Estimates for ideal, clean interfaces

ThOS(001) (P4/nmm)/SnO(001) (P4/nmm) interface; ML-r²SCAN+rVV10; work of separation: 0.68 J/m²
P63/mmc C(0001) on Pm-3m TmTl(111); ML-r²SCAN+rVV10; work of separation: 1.06 J/m²
Ag2F(10-10) (P-3m1)/TaSb2(10-1) (C2/m) interface; ML-r²SCAN+rVV10; work of separation: 1.01 J/m²
BiO2(100) (C2/c)/C(110) (Fd-3m) interface; ML-r²SCAN+rVV10; work of separation: 0.52 J/m²
PtF4(100) (Fdd2)/CaSnO3(0001) (R-3) interface; ML-r²SCAN+rVV10; work of separation: 1.38 J/m²
Fm-3m Fe3Al(110) on I41/amd Sn(100); ML-r²SCAN+rVV10; work of separation: 2.3 J/m²
V(110) on SrMoO4(112) (scheelite structure); ML-r²SCAN+rVV10 (remark: this method failed a lab check: a work of adhesion's change between two substrates); work of separation: 2.24 J/m²
Co2FeGa(111) (Fm-3m)/ZrTe5(010) (Cmcm) interface; ML-r²SCAN+rVV10; work of separation: 1.62 J/m²